Predictions of a model fitted to DFT for materials that may not exist:

[ML-r²SCAN+rVV10] InGeO2 in #11: compression modulus = 63 GPa
[ML-r²SCAN+rVV10] a-Hf0.51Al0.49O0.77N0.656 (remark: a learned potential made the glass): material density = 7.17 g/cm^3
[ML-DFT (r2SCAN)] GeV2O6 in #12, one germanium and one vanadium atom with their lattice sites swapped, charge: 0: formation energy of a close antisite pair = 0.64 eV
[ML-r²SCAN+rVV10] C6H4Tl2S2O5 in P21/c: electron effective mass m* = 2.62 m_0
[ML-DFT (r2SCAN)] a-Ge26Sb7Te12Se55 (remark: a learned potential made the glass): ε(0) = 12.1
[ML-DFT (PBEsol)] Cr6Sc2Lu2CN3 in #8: electron-phonon resistivity at 300 K = 76 micro-ohm cm
[ML-r²SCAN+U] Tl3ULa6 in C2/m: estimated band gap = 0.00 eV
[ML-r²SCAN with HSE06 band edges] Zn7NiO8 in #8, Ni interstitial (Ni_{i}) (remark: further charges may be stable): transition level ε(0/1+) measured from the VBM = 2.04 eV
[ML-DFT (r2SCAN)] Pd2ThP2(112) surface in #129: E_ads(H) from r2SCAN = -0.33 eV
[ML-hybrid DFT (HSE06)] Ga4C2SeS in #82, vacancy on the Se sublattice (V_{Se}) (remark: further charges may be stable): transition level ε(0/1+) measured from the VBM = 1.08 eV
[ML-DFT (r2SCAN)] crystalline MoVC2 electrode on amorphous hafnium silicate (remark: a learned potential made the glass): unrelaxed work of adhesion = 0.71 J/m2
[ML-DFT (r2SCAN)] a-Ge27Si15Te15S43 (remark: a learned potential made the glass): ε(0) = 11.2
[ML-r²SCAN+rVV10] iron platinum (001) [P4/mmm] with a nickel carbide (01-12) [R-3c] overlayer (remark: this method failed a lab check): interfacial work of separation = 4.64 J/m2
[ML-r²SCAN+rVV10] a-(SnO2)0.81(SiO2)0.19 (remark: a learned potential made the glass): Young's modulus (Y) = 109 GPa
[ML-DFT (PBEsol)] Al2Mg(001) surface in #129: surface energy γ = 0.83 J/m2
[ML-hybrid DFT (HSE06)] majindeite (Mo3Mg2O8), Si substitutional on Mo (Si_{Mo}) (remark: further charges may be stable): acceptor ionization energy (1-/0) = 2.14 eV
[ML-r²SCAN+rVV10] a-(SiO2)0.773(B2O3)0.16(Al2O3)0.067 (remark: a learned potential made the glass): material density = 2.15 g/cm^3
[ML-HSE06 + spin-orbit coupling] interface of germanium with AlAs0.75P0.1875Sb0.0625 grown on GaAs(110) (remark: this method failed a lab check): conduction band discontinuity ΔEc (positive if higher in the second layer) = -0.08 eV
[ML-r²SCAN+rVV10 with HSE06 band edges] CaMg2As2(10-11) [P-3m1] covered by indium phosphide (111)A [F-43m]: valence band discontinuity ΔEv (positive if higher in the film) = -0.09 eV
[ML-DFT (r2SCAN)] Sn2Gd2O7 in #227, neutral vacancy on the O sublattice (V_{O}), O-rich: formation enthalpy = 4.62 eV
[ML-r²SCAN+rVV10] amorphous 60WO3-40SnO2 (mol%) (remark: a learned potential made the glass): Young's modulus (Y) = 55 GPa
[an ML model of the study of adsorption in HSE06 (starting from r²SCAN's structures)] Pt3Na2 in P63/mmc, (11-28) surface: ΔE_ads(CO) at the HSE06 level = -2.34 eV
[ML-r²SCAN+rVV10] Ir3ZrB(210) surface in #221: surface energy γ = 2.71 J/m2
[ML-DFT (r2SCAN)] crystalline Re3Ti electrode on amorphous zirconia (remark: a learned potential made the glass): unrelaxed work of adhesion = 3.48 J/m2